Estimates for ideal, clean interfaces

## trigonal Ti6O(0001) deposited on rock-salt TbN(100)
ML-predicted r2SCAN+rVV10 results
remark: this method failed a lab check: work of separation
W_sep: 3.34 J m⁻²

## cubic LaCd(110) deposited on cubic Pr2O3(100)
ML-predicted r2SCAN+rVV10 results
remark: this method failed a lab check: work of separation
W_sep: 1.52 J m⁻²

## orthorhombic CsS(011) deposited on rhombohedral KNdS2(10-14)
ML-predicted r2SCAN+rVV10 results
W_sep: 0.29 J m⁻²

## cubic Laves phase NdPt2(110) deposited on cubic AuZn(110)
ML-predicted r2SCAN+rVV10 results
W_sep: 2.8 J m⁻²